Estimates from a network trained on simulations for materials that may not exist (not calculations).

[ML-r2SCAN] rhombohedral As1 Hf3 N4 (R3̄m): ΔHf = -1.36 eV/atom
[ML-r2SCAN+rVV10 with HSE06 band edges] tetragonal Ag1 In1 Mg2 Se4 (I4̄2m), cobalt at the magnesium position, in the growth regime where the defect forms most readily (remark: further charges may be stable): formation energy with the Fermi level at midgap = 0.23 eV
[ML-r2SCAN] tetragonal N1 Rh1 Zr2 (P4̄): estimated band gap = 0.00 eV
[ML-PBEsol] hexagonal Mn1 Zr1(101̄0) surface (P6₃/mmc): electron work function = 3.63 eV